According to ML-r2SCAN+rVV10, the TaN(110)–single-layer phosphorene interface has a work of separation without relaxation of 3.2 J/m2.
At the ML-r2SCAN+rVV10 level, the Au(110)–single-layer PbI<sub>2</sub> interface shows a work of separation without relaxation of 0.5 J/m2.
At the ML-r2SCAN+rVV10 level, the graphite–single-layer WSSe (Se side down) interface shows a work of separation without relaxation of 0.3 J/m2.
At the ML-r2SCAN+rVV10 level, the PtTe<sub>2</sub>–single-layer SnO interface shows a work of separation without relaxation of 0.2 J/m2.
At the ML-r2SCAN+rVV10 level, monolayer SnS2 on Pb(110) shows a work of separation without relaxation of 0.5 J/m2.
According to ML-r2SCAN+rVV10, the Tl(0001)–single-layer h-BN interface has a work of separation without relaxation of 0.3 J/m2.
According to ML-r2SCAN+rVV10, monolayer PtSe2 on TaC(100) has a work of separation without relaxation of 1.1 J/m2.
At the ML-r2SCAN+rVV10 level, the HfSiS–single-layer PtSe<sub>2</sub> interface shows a work of separation without relaxation of 0.3 J/m2.
According to ML-r2SCAN+rVV10, the Ti<sub>3</sub>C<sub>2</sub>Cl<sub>2</sub>–single-layer SnS interface has a work of separation without relaxation of 0.3 J/m2.
At the ML-r2SCAN+rVV10 level, the Sn(101)–single-layer SnSe interface shows a work of separation without relaxation of 0.5 J/m2.
According to ML-r2SCAN+rVV10, the Zn(0001)–single-layer antimonene interface has a work of separation without relaxation of 0.5 J/m2.
According to ML-r2SCAN+rVV10, monolayer WSe2 on Nb2CS2 has a work of separation without relaxation of 0.4 J/m2.
According to ML-r2SCAN+rVV10, the Cr(110)–single-layer ZrNCl interface has a work of separation without relaxation of 0.9 J/m2.
According to ML-r2SCAN+rVV10, the VTe<sub>2</sub>–single-layer BiOBr interface has a work of separation without relaxation of 0.2 J/m2.
According to ML-r2SCAN+rVV10, the Pb(111)–single-layer MoSi<sub>2</sub>N<sub>4</sub> interface has a work of separation without relaxation of 0.3 J/m2.
According to ML-r2SCAN+rVV10, the Ta(110)–single-layer ZrSe<sub>2</sub> interface has a work of separation without relaxation of 2.3 J/m2.
According to ML-r2SCAN+rVV10, the Nb<sub>2</sub>CS<sub>2</sub>–single-layer PdSe<sub>2</sub> interface has a work of separation without relaxation of 0.3 J/m2.
According to ML-r2SCAN+rVV10, the Ir(111)–single-layer WS<sub>2</sub> interface has a work of separation without relaxation of 1.2 J/m2.
According to ML-r2SCAN+rVV10, monolayer SnO on Mg(10-10) has a work of separation without relaxation of 0.4 J/m2.
At the ML-r2SCAN+rVV10 level, the Y(10-10)–single-layer SnS<sub>2</sub> interface shows a work of separation without relaxation of 8.7 J/m2.
According to ML-r2SCAN+rVV10, the Ga(010)–single-layer HfSe<sub>2</sub> interface has a work of separation without relaxation of 0.6 J/m2.
According to ML-r2SCAN+rVV10, monolayer α-In2Se3 (octahedral In down) on Ru(10-11) has a work of separation without relaxation of 3.7 J/m2.
According to ML-r2SCAN+rVV10, the Ga(010)–single-layer PdS<sub>2</sub> interface has a work of separation without relaxation of 1.3 J/m2.
At the ML-r2SCAN+rVV10 level, the RuO<sub>2</sub>(110)–single-layer WSi<sub>2</sub>N<sub>4</sub> interface shows a work of separation without relaxation of 0.4 J/m2.
At the ML-r2SCAN+rVV10 level, the Sc(0001)–single-layer PtTe<sub>2</sub> interface shows a work of separation without relaxation of 2.3 J/m2.
At the ML-r2SCAN+rVV10 level, the Cu(100)–single-layer PbI<sub>2</sub> interface shows a work of separation without relaxation of 0.5 J/m2.
At the ML-r2SCAN+rVV10 level, the VTe<sub>2</sub>–single-layer Bi<sub>2</sub>Te<sub>3</sub> interface shows a work of separation without relaxation of 0.3 J/m2.
At the ML-r2SCAN+rVV10 level, the Rh(111)–single-layer phosphorene interface shows a work of separation without relaxation of 3.8 J/m2.
According to ML-r2SCAN+rVV10, the CoSi<sub>2</sub>(111)–single-layer MoTe<sub>2</sub> interface has a work of separation without relaxation of 0.4 J/m2.
According to ML-r2SCAN+rVV10, the As(0001)–single-layer PtTe<sub>2</sub> interface has a work of separation without relaxation of 0.3 J/m2.
According to ML-r2SCAN+rVV10, the Ni(100)–single-layer TiS<sub>3</sub> interface has a work of separation without relaxation of 3.4 J/m2.
According to ML-r2SCAN+rVV10, the Co(0001)–single-layer SnS<sub>2</sub> interface has a work of separation without relaxation of 3.6 J/m2.